ML estimates for possibly hypothetical materials:

[ML-r²SCAN] Al2GaHf [P4/mmm, tetragonal]: ε2^inter(1.5 eV) = 13.1
[ML-r²SCAN] GaRh7 [Fm-3m, cubic]: ε2^inter(1.5 eV) = 39.0
[ML-r²SCAN] LaAu8In3 [P3m1]: ε2^inter(1.5 eV) = 37.3
[ML-r²SCAN] IrNiAl14Ba4 [I-4m2, tetragonal]: ε2^inter(1.5 eV) = 25.1
[ML-r²SCAN] Mo2Cd3Mg [P63/mmc]: ε2^inter(1.5 eV) = 25.4
[ML-r²SCAN] AlMn3Ti2 [P6_3/mmc, hexagonal]: ε2^inter(1.5 eV) = 32.6
[ML-r²SCAN] Ru2CoLu8 [C2/m, monoclinic]: ε2^inter(1.5 eV) = 23.2
[ML-r²SCAN] CaPd2Al3 [P6/mmm]: ε2^inter(1.5 eV) = 15.6
[ML-r2SCAN+rVV10] Pt5Rb2 [C2/m, monoclinic]: ε2^inter(1.5 eV) = 20.7
[ML-r²SCAN] Ga3Sr2Sc2 [Cmcm, orthorhombic]: ε2^inter(1.5 eV) = 20.2
[ML-r²SCAN] Ga6Y5 [Cmmm, orthorhombic]: ε2^inter(1.5 eV) = 18.3
[ML-r²SCAN] AuCu2Rh2 [Cmmm, orthorhombic]: ε2^inter(1.5 eV) = 38.2
[ML-r²SCAN] HfSc7O8 [P-6m2]: ε2^inter(1.5 eV) = 15.5
[ML-r²SCAN] Sc2Hf2LaZn [Ibam]: ε2^inter(1.5 eV) = 28.6
[ML-r²SCAN] Y5Co4Ga [P4/mmm]: ε2^inter(1.5 eV) = 18.3
[ML-r²SCAN] Y4ZnTe4Au [P-3m1]: ε2^inter(1.5 eV) = 8.2
[ML-r²SCAN] YNiAl6 [P4/mmm]: ε2^inter(1.5 eV) = 29.5
[ML-r²SCAN] Sn2Y3IrSc3 [P-62m, hexagonal]: ε2^inter(1.5 eV) = 19.1
[ML-r2SCAN+rVV10] BiMn2Mg [P4/mmm, tetragonal]: ε2^inter(1.5 eV) = 25.6
[ML-r²SCAN] Pt2Ba3Si2 [Immm, orthorhombic]: ε2^inter(1.5 eV) = 17.2
[ML-r²SCAN] Ga5Au2Hf4 [P2/m, monoclinic]: ε2^inter(1.5 eV) = 27.2
[ML-r²SCAN] Cr3Ba2 [Fdd2, orthorhombic]: ε2^inter(1.5 eV) = 18.4
[ML-r²SCAN] Mg4Ag2Al [R-3m]: ε2^inter(1.5 eV) = 29.1
[ML-r²SCAN] Dy3SrSi4 [P2_1/m, monoclinic]: ε2^inter(1.5 eV) = 12.8